Output of a DFT surrogate for known or invented materials:

ML-r2SCAN+rVV10 with HSE06 band edges run on monoclinic Al2O3(100) on monoclinic Li3TaO4(001) finished: conduction band lineup (Al2O3 measured from Li3TaO4) = 0.66 eV
ML-r2SCAN+rVV10 with HSE06 band edges run on cubic BaF2(111) on tetragonal CuGaSe2(101), fit 2 finished: conduction band lineup (BaF2 measured from CuGaSe2) = 3.11 eV
ML-r2SCAN+rVV10 with HSE06 band edges run on cubic SrZrO3(100) on cubic SiC2N4(100) finished: conduction band lineup (SrZrO3 measured from SiC2N4) = -0.62 eV
ML-r2SCAN+rVV10 with HSE06 band edges run on orthorhombic CsO(010) on cubic SrTiO3(100) finished: conduction band lineup (CsO measured from SrTiO3) = 1.88 eV
ML-r2SCAN+rVV10 with HSE06 band edges run on β-NaN3(11-20) on orthorhombic CaTiO3(001) finished: conduction band lineup (NaN3 measured from CaTiO3) = 1.65 eV
ML-r2SCAN+rVV10 with HSE06 band edges run on cubic NaF(100) on tetragonal BiOF(001) finished: conduction band lineup (NaF measured from BiOF) = 3.30 eV
ML-r2SCAN+rVV10 with HSE06 band edges run on tetragonal ZrO2(100) on orthorhombic GeAsSe(001), fit 2 finished: conduction band lineup (ZrO2 measured from GeAsSe) = 2.76 eV
ML-r2SCAN+rVV10 with HSE06 band edges run on Pm-3m BaSnO3(100) on P42/nmc ZrO2(001), fit 2 finished: conduction band lineup (BaSnO3 measured from ZrO2) = -2.18 eV
ML-r2SCAN+rVV10 with HSE06 band edges run on Fm-3m RbBr(100) on Fdd2 PtF4(010), fit 3 finished: conduction band lineup (RbBr measured from PtF4) = 3.34 eV
ML-r2SCAN+rVV10 with HSE06 band edges run on trigonal SrMg2As2(0001) on orthorhombic Ag2BaSnS4(001) finished: conduction band lineup (SrMg2As2 measured from Ag2BaSnS4) = 0.89 eV
ML-r2SCAN+rVV10 with HSE06 band edges run on hexagonal ZnO(10-10) on rhombohedral MgAl2Se4(0001) finished: conduction band lineup (ZnO measured from MgAl2Se4) = -0.46 eV
ML-r2SCAN+rVV10 with HSE06 band edges run on trigonal SnSe2(0001) on monoclinic Ba2ZnO3(001) finished: conduction band lineup (SnSe2 measured from Ba2ZnO3) = -3.16 eV